ML estimates for possibly hypothetical materials:

amorphous SiO2/HfO2 with a mixed-oxide dipole layer (75% B, 25% Lu) by ML-r2SCAN meta-GGA (remark: a learned potential made the glass; this method failed a lab check; the HfO2 is largely crystalline) -> threshold voltage shift ΔV_th -0.185 V
amorphous SiO2/HfO2 with a mixed-oxide dipole layer (75% Ti, 25% La) by ML-r2SCAN meta-GGA (remark: a learned potential made the glass; this method failed a lab check; the HfO2 is largely crystalline) -> threshold voltage shift ΔV_th -0.219 V
amorphous SiO2/HfO2 with a mixed-oxide dipole layer (50% V, 50% Yb) by ML-r2SCAN meta-GGA (remark: a learned potential made the glass; this method failed a lab check; the HfO2 is largely crystalline) -> threshold voltage shift ΔV_th -0.117 V
amorphous SiO2/HfO2 with a mixed-oxide dipole layer (50% Al, 50% La) by ML-r2SCAN meta-GGA (remark: a learned potential made the glass; this method failed a lab check; the HfO2 is largely crystalline) -> threshold voltage shift ΔV_th -0.351 V